At the ML-r2SCAN level, Cu2Sr2O3 [C2/m, #12] shows a strongest infrared line wavenumber of 546 cm-1.